A machine-learned model estimated all of the following values to approximate the stated functional; they are not calculations or measurements. Some random noise has been added.

The pairing energy (neutral defects, isolated defects minus complex) for the Y–N complex (Y$_{Ge}$–N$_{i}$) in diamond-cubic Ge, according to ML-estimated HSE06 hybrid DFT, is about 2.2 eV.
For a single C4V defect in silicon with the Ru interstitial attached, the capture energy (drop in energy on adding one neutral interstitial to the neutral cluster) expected from ML-estimated HSE06 hybrid DFT is about 1.42 eV.
This section concerns As on a lattice site paired with vanadium on a lattice site in germanium, whose pair binding energy for neutral defects (energy released on pairing) in ML-estimated HSE06 hybrid DFT is about 1.2 eV.
ML-estimated HSE06 hybrid DFT predicts the total complex binding energy (summed formation energies of the neutral constituents minus that of the neutral cluster) for the As2InV complex in diamond-cubic Ge (Fd-3m) to be 4.1 eV.
Here the binding energy Eb for neutral pair from neutral constituents (isolated defects minus complex) for the Br-C pair (Br_Si–C_i) in zincblende Si0.5Ge0.5 (an ordered alloy) is given by ML-estimated HSE06 hybrid DFT as 1.3 eV.
The ML-estimated HSE06 hybrid DFT number for the binding energy (positive if they attract) (between neutral defects) of a complex of a substitutional zirconium impurity at the germanium site and a silicon vacancy in zinc-blende Si₀.₅Ge₀.₅ (F4̄3m, cubic, an ordered alloy) is 2.95 eV.
For the capture energy (drop in energy on adding one neutral interstitial to the neutral cluster) of the complex formed when an extra O atom between lattice sites joins a vacancy whose nearest neighbours include two Be in diamond-cubic Ge (Fd-3m), ML-estimated HSE06 hybrid DFT yields 3.1 eV.
The ML-estimated HSE06 hybrid DFT data give the binding energy (positive if they attract) (between neutral defects) for vanadium at the germanium position neighboring scandium at the germanium position in zinc-blende SiGe (#216, ordered mixed crystal) as 1.43 eV.
Using ML-estimated HSE06 hybrid DFT, we find that the binding energy (positive if they attract) (between neutral defects) for a S-on-Si substitution adjacent to a Ba-on-Si substitution in zinc-blende Si0.5Ge0.5 (ordered arrangement of the alloy atoms) is 1.78 eV.
ML-estimated HSE06 hybrid DFT | a complex of one vacancy and two N on adjoining lattice sites in diamond-cubic Ge (Fd-3m) after capturing an interstitial Ag atom (remark: all defects neutral) | interstitial trapping energy | about 3.5 eV
Next is a Ga–Cr defect pair (Ga_Si–Cr_i) in zinc-blende SiGe (F-43m, ordered arrangement of the alloy atoms), where ML-estimated HSE06 hybrid DFT puts the binding energy of the complex (positive = bound) for neutral defects at 1.6 eV.
